Neural-network predictions.

formula, space group, case, method, remark, result
Ba3Mg3Mn8Ni3Sn, F-43m, -, ML-r2SCAN, -, predicted band gap 0.00 eV
AlGaN (6.25% Al)/MgZnO (31.25% Mg) heterojunction (substrate: ZnO(0001)), -, -, ML-HSE06 + SOC, this method failed a lab check, electron barrier from the first layer into the second 0.04 eV
orthorhombic BaAu3GaS4, Pna21, "S_i, growth conditions most conducive to defect formation", ML-r2SCAN+rVV10 with HSE06 band edges, further charges may be stable, formation energy with Fermi level in mid gap 1.03 eV
amorphous Si76Ga17Ca7 oxynitride with 48% N, -, -, ML-r2SCAN+rVV10, a learned potential made the glass, formation energy -1.90 eV/atom
"WSe2 (0001) (P63/mmc)/InF3 (01-12) (R-3c) interface, lattice match 2", -, -, ML-r2SCAN+rVV10, this method failed a lab check, work of separation 0.23 J/m²
a-In0.5Si0.27W0.15Sn0.08O1.9, -, -, ML-r2SCAN+rVV10, a learned potential made the glass, Young's modulus 83 GPa
orthorhombic ZrTaCr, Imma, "interstitial Cr (Cr_i) diffusion, path: the easiest", ML-r2SCAN on a learned potential's paths, -, migration barrier 0.41 eV
ML ZrNCl contacted by IrTe2, -, -, ML-r2SCAN+rVV10 with HSE06 band edges, this method failed a lab check, electron barrier 0.45 eV
MgAs2O6, P42/mnm, -, ML-r2SCAN, without LO-TO splitting, top optical phonon 854 cm-1
LaCuO2 (01-12) (R-3m) deposited on Ba3MgNb2O9 (01-11) (P-3m1), -, -, ML-r2SCAN+rVV10 with HSE06 band edges, -, valence offset (film less substrate) 1.43 eV
Ni2Ge on GaP(001), -, -, ML-r2SCAN, -, interface energy 1.00 J/m²
orthorhombic La2ScNbO7, Imma, -, ML-r2SCAN, -, predicted band gap 3.42 eV
La in Ru at 900 K, -, -, ML-r2SCAN, -, free energy of segregation to grain boundaries -1.58 eV
HfSe2 (0001) (P-3m1) deposited on Ba2TiO4 (10-1) (P21/c), -, -, ML-r2SCAN+rVV10 with HSE06 band edges, -, valence offset (film less substrate) 0.82 eV
orthorhombic Sm(HWC3)(WC3)·2H2O, P212121, -, ML-r2SCAN+rVV10, 4f levels left out, predicted band gap 1.46 eV
cubic HfGe, Fm-3m, -, ML-PBEsol, -, phonon-limited resistivity at 300 K 23.9 μΩ cm
Cu9Cd3O16, P-4, (001) surface, ML-r2SCAN, -, surface energy 0.95 J/m2
monoclinic yttrium disilicate, C2/m, H_i, "an ML model of the study of a defect (r2SCAN, against HSE06's band edges)", further charges may be stable, "defect's formation energy in mid-gap, under the growth that favours it 1.21 eV"
cubic Cs2NaCeBr6(111) surface, Fm-3m, -, ML-r2SCAN+rVV10, -, surface energy 0.27 J/m2
monoclinic KCoCrF6, Cm, -, ML-r2SCAN+U, -, hole mass 27.8 m_e
"a-H-Si-N (39 at.% Si and 20 at.% N, balance H, ρ = 2.821 g/cm³)", -, -, ML-r2SCAN, a learned potential made the glass, static dielectric constant 11.0
rhombohedral Ba2CaAl2O6, R3m, T = 300 K, ML-r2SCAN, -, isotopically pure lattice thermal conductivity 2.32 W/(m K)
a-Si0.86Ti0.14O2, -, -, an ML model of a learned potential, -, density 2.27 g/cm³
Ru2P2Se, C2/m, -, ML-r2SCAN+rVV10, -, predicted band gap 0.00 eV